Output of a DFT surrogate (not simulated directly).

Within ML-r2SCAN+rVV10, tetragonal magnesium fluoride (100) on an orthorhombic ruthenium diphosphide (101) substrate (remark: this method failed a lab check) is found to have a work of separation of 0.5 J/m².
cubic platinum(111) on a cubic lanthanum tristannide (100) substrate was studied in ML-r2SCAN+rVV10 (remark: this method failed a lab check), where its work of separation equals 3.4 J/m².
Within ML-r2SCAN+rVV10, orthorhombic germanium selenide (100) on a cubic gallium arsenide (111)B substrate, lattice match 2 (remark: this method failed a lab check) is found to have a work of separation of 0.6 J/m².
cubic zirconia(110) on a monoclinic tantalum diantimonide (10-1) substrate was studied in ML-r2SCAN+rVV10 (remark: this method failed a lab check), where its work of separation equals 0.7 J/m².
Within ML-r2SCAN+rVV10, cubic sodium(100) on a cubic scandium arsenide (100) substrate (remark: this method failed a lab check) is found to have a work of separation of 0.7 J/m².
Within ML-r2SCAN+rVV10, rhombohedral aluminum fluoride (01-12) on a cubic indium phosphide (111)B substrate (remark: this method failed a lab check) is found to have a work of separation of 0.5 J/m².
Within ML-r2SCAN+rVV10, F-43m AlP(110) on P-3m1 MgCl2(0001) (remark: this method failed a lab check) is found to have a work of separation of 0.2 J/m².
rhombohedral antimony telluride (0001) on a cubic beryllium telluride (100) substrate was studied in ML-r2SCAN+rVV10 (remark: this method failed a lab check), where its work of separation equals 0.4 J/m².